Surrogate-model predictions

{"formula": "Pnma PtGe(101) on Pm-3m VTc(111)", "xc": "surrogate r2SCAN+rVV10", "work of interfacial separation [J m⁻²]": 4.38}
{"formula": "BiTi₈O₇ (010)/OsAl₂ (110) junction", "xc": "surrogate r2SCAN+rVV10", "remark": "this method failed a lab check: work of separation", "work of interfacial separation [J m⁻²]": 2.41}
{"formula": "RuS₂ (100)/ZnAl₂Se₄ (001) junction", "xc": "surrogate r2SCAN+rVV10", "work of interfacial separation [J m⁻²]": 1.03}
{"formula": "V₃B₄ (001)/As₂O₅ (100) junction", "xc": "surrogate r2SCAN+rVV10", "remark": "this method failed a lab check: work of separation", "work of interfacial separation [J m⁻²]": 3.77}
{"formula": "CaS (100)/MgTe₂ (110) junction", "xc": "surrogate r2SCAN+rVV10", "work of interfacial separation [J m⁻²]": 0.42}
{"formula": "InVO₄ (010)/ZnO (0001)A junction", "xc": "surrogate r2SCAN+rVV10", "work of interfacial separation [J m⁻²]": 1.78}
{"formula": "Cd(0001) on TiSi-ended Ti5Si3(10−11) (Mn5Si3 structure)", "xc": "surrogate r2SCAN+rVV10", "remark": "this method has passed no lab check, and failed one on pairs that react", "work of separation (WoS) [J m⁻²]": 2.02}
{"formula": "NbGe₂ (10-10)/Mo₃Si (100) junction", "xc": "surrogate r2SCAN+rVV10", "work of interfacial separation [J m⁻²]": 4.27}